Output of a DFT surrogate for possibly hypothetical materials (not calculations)

[ML-r²SCAN] Ca3In2(AsO4)4 [P21/c]: electron polaron effective mass = 0.71 mₑ
[ML-r²SCAN+rVV10 and r²SCAN] In4Bi6Te5Se10 [Cmm2]: electron polaron effective mass = 0.297 mₑ
[ML-r²SCAN] strontium silver oxide (SrAg2O4) [P3m1]: electron polaron effective mass = 2.80 mₑ
[ML-r²SCAN] BaYAgSe2S [Cmcm]: electron polaron effective mass = 0.85 mₑ
[ML-r²SCAN+rVV10 and r²SCAN] Sr2MgSbAs [Cmc21]: electron polaron effective mass = 0.400 mₑ
[ML-r²SCAN+rVV10 and r²SCAN] indium aluminum arsenide (In8AlAs9) [Cmc21]: electron polaron effective mass = 0.041 mₑ
[ML-r²SCAN] SrSn6N8 [Imm2]: electron polaron effective mass = 0.63 mₑ
[ML-r²SCAN+rVV10 and r²SCAN] K5Sr3ScCuP5 [Cc]: electron polaron effective mass = 1.14 mₑ
[ML-r²SCAN] Zn2WO4(TeO3) [Pmmn]: electron polaron effective mass = 5.5 mₑ
[ML-r²SCAN] Ba4B6O12S [I-43m]: electron polaron effective mass = 1.34 mₑ
[ML-r²SCAN] BOCl [I41/amd]: electron polaron effective mass = 1.16 mₑ
[ML-r²SCAN] AuCuCdSiSe4 [I-4]: electron polaron effective mass = 0.082 mₑ